Properties predicted by machine learning (not first-principles results)

With ML-r²SCAN+rVV10, we obtain for U2CuAgHg2Br12 (Pmmm) a formation energy of -1.01 eV/atom.
Calculations on In4Ni11Pb2O20 (P1) with ML-r²SCANh yield a formation energy of -1.35 eV/atom.
Calculations on Sc3Re (P6_3/mmc) with ML-DFT (r2SCAN) yield a formation energy of -0.03 eV/atom.
Calculations on NaTl2RuCl6 (P-3m1) with ML-r²SCAN+rVV10 yield a formation energy of -1.25 eV/atom.